Machine-learning estimates, not calculations

Within ML-predicted r2SCAN+rVV10, the Y5Ge3 (10-10)/Zn2SnO4 (100) [spinel (110)] interface (remark: this method failed a lab check: work of separation) is found to have a work of separation of 3.17 J/m^2.
the TeO2 (110)/Rb2Se3 (110) interface was studied in ML-predicted r2SCAN+rVV10, where its work of separation equals 0.73 J/m^2.
Within ML-predicted r2SCAN+rVV10, the Bi2Ru2O7 (100)/Ni2Si (100) interface is found to have a work of separation of 2.13 J/m^2.
the ZnAl2O4 (100)/tetragonal BaTiO3 (100) interface was studied in ML-predicted r2SCAN+rVV10, where its work of separation equals 2.34 J/m^2.